## CaZrCo4 [F-43m]
ML-DFT (r2SCAN) results
average interband contribution to Im(ε) in the 800–2500 nm range: 44.8